Predictions of a model fitted to DFT for real and hypothetical materials.

When BaPdSe2 [Cmcm] is calculated with ML-r²SCAN, the bulk modulus B0 is 41 GPa.
We ran ML-r²SCAN on Ga2Sn2O5 [P2/c] and found that its bulk modulus B0 is 37 GPa.
When Al5S8 [R-3m] is calculated with ML-r²SCAN+rVV10, the bulk modulus B0 is 76 GPa.
When La3YZn6Rh2 [No. 160] is calculated with ML-r²SCAN, the bulk modulus B0 is 77 GPa.